The room-temperature ML-estimated highest phonon frequency for TiGeO4 is approximately 816 cm⁻¹.
The room-temperature ML-estimated θ_D for Y0.96Pt0.04Tl (Pm-3m) is approximately 166 K.